Learned estimates of DFT results for known or invented materials

When amorphous Zr68Cr26Ta6 oxide is calculated with ML-r2SCAN+rVV10 (remark: a learned potential made the glass), the density (d) is 5.42 g cm⁻³.